Estimates, from a fitted model

# ML-estimated volume per atom [Å³]
Ir₃Bi₂Cr₃I₆Cl₁₈ is 28
Ca₂H₁₆C₃S₃N₂O₁₄ is 9.8
Sr₃K₂Ge₃O₁₀ is 16.2
HgTm₂Cs₂Ge₉Te₁₅ is 31
H₃C₆SClN₂O is 12.6
NaBaPO₄ is 14.0
Ca-Zn-Bi compound Ca₂₁Zn₄Bi₁₈ is 31
Ni3P2S8 is 19.6
CuCa₂ClO₂ is 18.5
H7PbC6AgS2O3 [P21/c] is 12.4
As3C2SN4Cl4F5 is 19.4
AgP₂Se₆ is 25
SnZnH₈O₄F₆ is 9.5
KC₂O [P4₂/mmc, No. 131] is 17.1
B₂S₇N₈ is 17.7
Na₄Si₃B₃BrO₁₂ is 12.6
SrSi₂Au₄ is 19.1
SrPH₅CO₇ is 10.6
As₃N₅ is 13.7
rubidium samarium fluoride (RbSmF₄) is 16.9
Sr2ErNi3O6 is 12.8
MgGePbS₄ is 23
CrAgP₂Sr₆ is 33
tantalum iodide (TaI₅) is 39